Output of a DFT surrogate:

- a-Nb26.4P1.43Si0.86O71.31: ML-r2SCAN with HSE06's shift (remark: a learned potential made the glass; this method failed a lab check) predicted optical band gap Eg from the Tauc plot 4.16 eV
- a-In18.6Sn9.6W6.2O65.6: ML-r2SCAN with HSE06's shift (remark: a learned potential made the glass; this method failed a lab check) predicted optical band gap Eg from the Tauc plot 3.18 eV
- a-Al24.3Zr9.3Ti3.7O62.6: ML-r2SCAN with HSE06's shift (remark: a learned potential made the glass; this method failed a lab check) predicted optical band gap Eg from the Tauc plot 4.44 eV
- amorphous germanium-antimony-tellurium (34 at.% Ge, 29 at.% Sb and 37 at.% Te): ML-r2SCAN with HSE06's shift (remark: a learned potential made the glass; this method failed a lab check) predicted optical band gap Eg from the Tauc plot 0.32 eV
- a-Si25Al12.9O47.8N14.3: ML-r2SCAN with HSE06's shift (remark: a learned potential made the glass; this method failed a lab check) predicted optical band gap Eg from the Tauc plot 5.73 eV
- amorphous Ti7Te93: ML-r2SCAN with HSE06's shift (remark: a learned potential made the glass; this method failed a lab check) predicted optical band gap Eg from the Tauc plot 0.55 eV
- amorphous Si51Mg38B11 oxynitride with 50% N: ML-r2SCAN with HSE06's shift (remark: a learned potential made the glass; this method failed a lab check) predicted optical band gap Eg from the Tauc plot 4.91 eV
- amorphous Nb30B28Ti21W21 oxide: ML-r2SCAN with HSE06's shift (remark: a learned potential made the glass; this method failed a lab check) predicted optical band gap Eg from the Tauc plot 4.14 eV